{"formula": "Mo₂AgO₇", "sg": "No. 150", "xc": "ML-r²SCAN", "remark": "without LO-TO splitting", "highest zone-center phonon [cm⁻¹]": 975}
{"formula": "ordered Zn₀.₂₅Cd₀.₂₅Hg₀.₅S", "sg": "No. 5", "xc": "ML-r²SCAN and r²SCAN+rVV10", "static dielectric constant": 14.4}
{"formula": "ML α-In₂Se₃ (octahedral In down) supported on WSi₂(110)", "xc": "ML-r²SCAN+rVV10 with HSE06 band edges", "remark": "this method failed a lab check", "electron barrier [eV]": -0.48}
{"formula": "Zn₄Mo₃", "sg": "No. 176", "xc": "ML-r²SCAN", "plasma frequency [eV]": 2.89}
{"formula": "CrLuO₃", "sg": "No. 194", "case": "(101̄0) surface plane, from the bulk band edges", "xc": "ML-HSE06", "ionization energy [eV]": 5.83}
{"formula": "RbClO₄", "sg": "No. 180", "case": "(112̄2) surface plane", "xc": "ML-r²SCAN", "ionization energy [eV]": 7.32}
{"formula": "Lu2Cu3GaO6", "sg": "P63/mcm", "xc": "ML-r²SCAN+U+rVV10", "hole mass [m_e]": 3.3}
{"formula": "Im-3m Ta(100) on P42/n Ag4SiO4(101)", "xc": "ML-r²SCAN+rVV10 with HSE06 band edges", "remark": "this method failed a lab check", "electron barrier [eV]": 0.42}
{"formula": "AgYSrF₆", "sg": "No. 163", "xc": "ML-r²SCAN", "hole mass [m_e]": 18.7}
{"formula": "In₆LaSr", "sg": "No. 25", "xc": "ML-r²SCAN", "formation energy [eV per atom]": -0.48}
{"formula": "C₂₂H₂₈CoN₂O₁₀", "sg": "No. 2", "xc": "ML-GW (G0W0 from r²SCAN)", "estimated band gap [eV]": 3.45}
{"formula": "MoFe4Ti3", "sg": "P4/mmm", "case": "Ti and Mo on each other's sites, charge: 0", "xc": "ML-r²SCAN", "energy to exchange two nearby atoms [eV]": -0.23}
{"formula": "ML GaTe supported on In(101)", "xc": "ML-r²SCAN+rVV10 with HSE06 band edges", "remark": "this method failed a lab check", "electron barrier [eV]": 0.41}
{"formula": "InGaSb₂/Sc₀.₆Mg₀.₄O₁.₃ interface", "xc": "ML-r²SCAN with hybrid band edges", "remark": "a learned potential made the glass; this method failed a lab check", "electron barrier [eV]": 2.96}
{"formula": "Cr₂GaMg", "sg": "No. 123", "xc": "ML-r²SCAN", "plasma frequency [eV]": 3.63}
{"formula": "amorphous Si63Sc37 oxynitride with 8% N", "xc": "an ML model of a learned potential", "density [g/cm³]": 2.79}
{"formula": "PbSr₇Ba₂₄O₃₂", "sg": "No. 160", "case": "(011̄2) surface plane, from the bulk band edges", "xc": "ML-r²SCAN", "ionization energy [eV]": 2.80}
{"formula": "Sb(0001) (R3̄m)/CdO(100) (Fm3̄m) interface", "xc": "ML-r²SCAN+rVV10 with HSE06 band edges", "remark": "this method failed a lab check", "electron barrier [eV]": -0.46}
{"formula": "Fd-3m LiZn(110) on R-3m As(0001)", "xc": "ML-r²SCAN+rVV10", "remark": "this method failed a lab check", "work of separation [J/m²]": 0.92}
{"formula": "BP", "sg": "P63mc", "case": "Be on B's site", "xc": "an ML model of the study of a defect (r²SCAN, against HSE06's band edges)", "remark": "further charges may be stable", "defect's formation energy in mid-gap, under the growth that favours it [eV]": 0.53}
{"formula": "Re in Cu at 750 K", "xc": "ML-r²SCAN", "free energy of segregation to grain boundaries [eV]": -0.26}
{"formula": "PtRh₃Ru₂", "sg": "No. 63", "case": "(1 0 0) surface plane", "xc": "an ML model of the study of adsorption in HSE06 (starting from r²SCAN's structures)", "adsorption energy of N by HSE06 [eV]": -0.54}
{"formula": "amorphous Al52Sr37Si11 oxide", "xc": "an ML model of a learned potential", "density [g/cm³]": 3.45}
{"formula": "Al₂Cu₄Y", "sg": "No. 65", "case": "(2 0 1) surface plane", "xc": "ML-r²SCAN", "work function [eV]": 4.13}